Machine-learning estimates, not calculations

| Crystal | Method | Work of separation [J/m²] |
|---|---|---|
| tetragonal TiAl₃(001) deposited on cubic V₃Sb(100) | surrogate r²SCAN+rVV10 | 3.31 |